Estimates for ideal, clean interfaces

La2O2Se(0001) on MgO(100) by ML-estimated r2SCAN+rVV10 => work of separation 0.6 J/m²
NbIr(101) on Ta2N(11-2-1) by ML-estimated r2SCAN+rVV10 => work of separation 4.7 J/m²
Ti3InN(111) on Sb2Te3(0001) by ML-estimated r2SCAN+rVV10 (remark: this method failed a lab check: work of separation) => work of separation 1.8 J/m²
TiB(001) on Li2Se(110) by ML-estimated r2SCAN+rVV10 (remark: this method failed a lab check: work of separation) => work of separation 1.3 J/m²
I4/m Nb5Te4(110) on P42/mnm TiO2(100) by ML-estimated r2SCAN+rVV10 (remark: this method failed a lab check: work of separation) => work of separation 0.6 J/m²
Si(110) on HgCdTe2(100) [zincblende (110)] by ML-estimated r2SCAN+rVV10 => work of separation 1.5 J/m²
Ni(111) on YSi(010) (CrB structure) by ML-estimated r2SCAN+rVV10 (remark: this method has passed no lab check, and failed one on pairs that react) => work of separation 3.1 J/m²
ScGe(010) on MgCl2(0001) by ML-estimated r2SCAN+rVV10 (remark: this method failed a lab check: work of separation) => work of separation 0.2 J/m²
P63/mmc Ti2GaN(10-10) on F-43m InAs(110) by ML-estimated r2SCAN+rVV10 (remark: this method failed a lab check: work of separation) => work of separation 1 J/m²
Li2Se(111) on Bi2Se3(0001) by ML-estimated r2SCAN+rVV10 => work of separation 0.4 J/m²
Zr(10-10) on V3Ge(100) by ML-estimated r2SCAN+rVV10 => work of separation 4 J/m²
R-3m Y2C(0001) on R-3m Sb2Te3(0001) by ML-estimated r2SCAN+rVV10 (remark: this method failed a lab check: work of separation) => work of separation 2 J/m²